Estimates for ideal, clean interfaces

When P-6m2 MoC(10-10)/F-43m InAs(110) is calculated with estimated r2SCAN+rVV10 (remark: this method failed a lab check: work of separation), the work of separation is 1.63 J m⁻². When Pa-3 CuS2(100)/Fm-3m ScSb(100) is calculated with estimated r2SCAN+rVV10, the work of separation is 1.1 J m⁻². When P-3m1 MgCl2(0001)/Immm Li2PdO2(001) is calculated with estimated r2SCAN+rVV10, the work of separation is 0.17 J m⁻². When Mg(0001) on a RuO2(101) substrate is calculated with estimated r2SCAN+rVV10 (remark: this method has passed no lab check, and failed one on pairs that react), the work of separation is 3.17 J m⁻². When C2/m Pt3Si(110)/C2/m MgV2O6(001) is calculated with estimated r2SCAN+rVV10 (remark: this method failed a lab check: work of separation), the work of separation is 0.94 J m⁻². We ran estimated r2SCAN+rVV10 on P-6m2 WC(11-20)/P-3m1 SrMg2Bi2(0001) (remark: this method failed a lab check: work of separation) and found that its work of separation is 1.98 J m⁻². When Pm-3m YZn(100)/R-3m NaLuS2(10-14) is calculated with estimated r2SCAN+rVV10 (remark: this method failed a lab check: work of separation), the work of separation is 1.12 J m⁻². We ran estimated r2SCAN+rVV10 on Im-3m V(110) on I4/mcm W5Si3(110) and found that its work of separation is 5.26 J m⁻². We ran estimated r2SCAN+rVV10 on P6/mmm NbB2(10-11) on Pm-3m Ti3InN(110) and found that its work of separation is 4.48 J m⁻². When Pnma CaSnO3(001)/Cmcm Sr2Ta2O7(010) is calculated with estimated r2SCAN+rVV10, the work of separation is 1.17 J m⁻². When R-3m Y2C(0001)/Im-3m W(110) is calculated with estimated r2SCAN+rVV10, the work of separation is 3.21 J m⁻². When Ta(110) on MoO2(100) (tugarinovite structure) is calculated with estimated r2SCAN+rVV10 (remark: this method has passed no lab check, and failed one on pairs that react), the work of separation is 3.45 J m⁻².